According to ML-r2SCAN+rVV10, Ba₃CaTe₄ (No. 13) has an electron effective mass me* along the c direction of 0.41 m₀. According to ML-DFT (r2SCAN), Sr₂BaV₂O₈ (No. 166) has an electron effective mass me* along the c direction of 2.9 m₀. At the ML-DFT (r2SCAN) level, Sr₂CaWO₆ (No. 59) shows an electron effective mass me* along the c direction of 1.24 m₀. According to ML-r2SCAN+U, K₄Ni₃F₁₀ (No. 139) has an electron effective mass me* along the c direction of 10.2 m₀. At the ML-r2SCAN+U level, Na2Fe2F7 (Imma) shows an electron effective mass me* along the c direction of 26.9 m₀. At the ML-DFT (r2SCAN) level, Cs₂NaSnOF₅ (No. 107) shows an electron effective mass me* along the c direction of 0.55 m₀. At the ML-r2SCAN+U level, Ba₃Y₂NiW₂O₁₃ (No. 62) shows an electron effective mass me* along the c direction of 4.4 m₀. At the ML-r2SCAN+rVV10 level, MgAl₄Sb₄S (No. 160) shows an electron effective mass me* along the c direction of 0.46 m₀. According to ML-DFT (r2SCAN), CaZrMoO₆ (No. 163) has an electron effective mass me* along the c direction of 7.1 m₀. At the ML-r2SCAN+U level, Mn3GaFeCoO11 (P21) shows an electron effective mass me* along the c direction of 4.6 m₀. At the ML-r2SCAN+U+rVV10 level, Cd₂MnBr₆ (No. 162) shows an electron effective mass me* along the c direction of 0.40 m₀. At the ML-DFT (r2SCAN) level, BaSnV₂O₈ (No. 147) shows an electron effective mass me* along the c direction of 7.1 m₀. At the ML-DFT (r2SCAN) level, KNaNb₂B₄O₁₂ (No. 2) shows an electron effective mass me* along the c direction of 4.3 m₀. At the ML-r2SCAN+U+rVV10 level, VBrCl (No. 156) shows an electron effective mass me* along the c direction of 12.5 m₀. According to ML-r2SCAN+rVV10, PH₄InCl₄ (No. 88) has an electron effective mass me* along the c direction of 0.79 m₀. According to ML-r2SCAN+rVV10, CsLuSrSe₃ (No. 63) has an electron effective mass me* along the c direction of 0.56 m₀. At the ML-r2SCAN+U level, Rb₂MnP₂O₇ (No. 62) shows an electron effective mass me* along the c direction of 0.54 m₀. According to ML-r2SCAN+rVV10, Y2SeO2 (Immm) has an electron effective mass me* along the c direction of 1.62 m₀. According to ML-r2SCAN+rVV10, PrIn2Cl5 (Pnma) has an electron effective mass me* along the c direction of 1.35 m₀. At the ML-r2SCAN+U+rVV10 level, MnZrBr6 (P-31c) shows an electron effective mass me* along the c direction of 16.0 m₀. At the ML-r2SCAN+rVV10 level, C₅H₁₁Cl₂N₃ (No. 4) shows an electron effective mass me* along the c direction of 3.5 m₀. According to ML-r2SCAN+rVV10, CsAgH2Cl4 (I222) has an electron effective mass me* along the c direction of 0.56 m₀. According to ML-r2SCAN+rVV10, Rb₂Cu₂BiAs (No. 99) has an electron effective mass me* along the c direction of 1.38 m₀. According to ML-r2SCAN+rVV10, Gd₆RhI₁₂ (No. 148) has an electron effective mass me* along the c direction of 4.6 m₀. At the ML-r2SCAN+rVV10 level, Zn₄OS₃ (No. 31) shows an electron effective mass me* along the c direction of 0.206 m₀. According to ML-DFT (r2SCAN), La4Lu2SnGe2O15 (P-1) has an electron effective mass me* along the c direction of 0.52 m₀. According to ML-DFT (r2SCAN), GaCrS₃ (No. 62) has an electron effective mass me* along the c direction of 7.6 m₀. According to ML-DFT (r2SCAN), Na₂PbZn₂F₈ (No. 166) has an electron effective mass me* along the c direction of 1.05 m₀. At the ML-DFT (r2SCAN) level, RbCu₂BP₂O₈(OH)₂ (No. 15) shows an electron effective mass me* along the c direction of 15.2 m₀. At the ML-DFT (r2SCAN) level, AlTaO₄ (No. 109) shows an electron effective mass me* along the c direction of 0.80 m₀. According to ML-DFT (r2SCAN), Ca₂LaKF₈ (No. 139) has an electron effective mass me* along the c direction of 17.1 m₀. At the ML-r2SCAN+U level, La₃CrO₄Br₄ (No. 25) shows an electron effective mass me* along the c direction of 6.5 m₀.